| Compound | Space group | System | Theory | Formation enthalpy [eV] |
|---|---|---|---|---|
| Sc3AsO6 | #11 | neutral vacancy on the O sublattice (VO), O-rich chemical potentials | ML-r2SCAN+rVV10 | 3.98 |
| Tm2O2(O2) | C2/m | neutral O vacancy, O-rich | ML-DFT (r2SCAN) | 1.92 |
| Li4NiN2 | #123 | neutral vacancy on the Ni sublattice (VNi), Ni-rich chemical potentials | ML-DFT (r2SCAN) | 2.08 |
| KSbTe3 | #4 | neutral vacancy on the Te sublattice (VTe), Te-rich chemical potentials | ML-DFT (r2SCAN) | 0.62 |
| niobyl phosphate | #85 | neutral vacancy on the O sublattice (VO), O-rich chemical potentials | ML-DFT (r2SCAN) | 4.73 |
| Ac2Sc2CuC3O13 | #139 | neutral vacancy on the O sublattice (VO), O-rich chemical potentials | ML-DFT (r2SCAN) | 3.65 |
| Ir7Se2 | #14 | neutral vacancy on the Ir sublattice (VIr), Ir-rich chemical potentials | ML-DFT (r2SCAN) | 0.66 |
| Ag2Co3TaO8 | #212 | neutral vacancy on the O sublattice (VO), O-rich chemical potentials | ML-r2SCAN+rVV10 | 3.49 |
| BaF2 | Fm-3m | neutral Ba vacancy, Ba-rich | ML-DFT (r2SCAN) | 14.59 |
| W6O10N10F2 | #36 | neutral vacancy on the F sublattice (VF), F-rich chemical potentials | ML-r2SCAN+rVV10 | 4.61 |
| pyrochlore calcium pyrotantalate | - | neutral vacancy on the Ca sublattice (VCa), Ca-rich chemical potentials | ML-DFT (r2SCAN) | 8.92 |
| LaYSc | #156 | neutral vacancy on the La sublattice (VLa), La-rich chemical potentials | ML-DFT (r2SCAN) | 1.66 |
| Fe3CoN | #221 | neutral vacancy on the N sublattice (VN), N-rich chemical potentials | ML-DFT (r2SCAN) | 0.63 |
| LaPdSr5 | P4/mmm | neutral Sr vacancy, Sr-rich | ML-DFT (PBEsol) | 1.10 |
| Mg2Ge7O16 | #117 | neutral vacancy on the O sublattice (VO), O-rich chemical potentials | ML-DFT (r2SCAN) | 4.02 |
| C14H10CdO6 | #13 | neutral vacancy on the O sublattice (VO), O-rich chemical potentials | ML-r2SCAN+rVV10 | 3.49 |